Note: every value here is a machine-learned estimate of the named method's result; none was calculated or measured. Some random noise has been added.

Based on estimated HSE06, the pair stabilization energy (energy saved by combining two neutral defects into a neutral complex) for substitutional Cu on the Al site in the first coordination shell of the Ta interstitial in θ-Al2O3 is estimated at about 7.3 eV.
Question: For a defect pair in WS2 (P63/mmc) with a vacancy left by a missing W atom next to the Li_W substitutional defect, what is the binding energy (energy released when two neutral defects form a neutral pair) in estimated HSE06? Answer: 0.2 eV.
Checked the estimated HSE06 binding energy (separated minus paired, all defects neutral) for the first-neighbour pair formed by an empty N lattice site and one Au atom in place of a host Ga atom in GaN and got 5.2 eV.
The estimated HSE06 data give the pair binding energy for a pair of adjacent defects in La2O3 comprising Li at an interstitial site and Be on the La sublattice (remark: all defects neutral) as about 5.4 eV.
In the case of Fe at a site normally held by Ge and a vacant Ge site on neighbouring sites in quartz-type GeO2, the neutral-state binding energy from estimated HSE06 is 3.1 eV.
Going by estimated HSE06, the binding energy (drop in energy from two distant neutral defects to one neutral pair) for a complex of substitutional Cl on the O site and Cl on the O sublattice at nearest-neighbour separation in bixbyite In2O3 should be -0.3 eV.
At the estimated HSE06 level, the pair stabilization energy (energy saved by combining two neutral defects into a neutral complex) for the first-neighbour pair formed by a single Zn interstitial and a single Ag atom replacing Si in zircon, ZrSiO4 is 6.3 eV.
Our estimated HSE06 estimate of the neutral-state binding energy for substitutional Ba on the In site next to a single Pt interstitial in zinc-blende InP is 1.3 eV.
Applied to the Sn_Ga substitutional defect and Mg on the Ga sublattice in adjacent positions in the GaAs (F-43m) lattice, estimated HSE06 gives the neutral binding energy (referenced to the two isolated neutral defects, positive if pairing is favoured) as about 1.5 eV.
The estimated HSE06 number for the pair binding strength (energy by which the neutral pair lies below its separate neutral constituents) of Ga occupying one Zn site adjacent to a single Cl interstitial in ZnO (P63mc) is 2.3 eV.
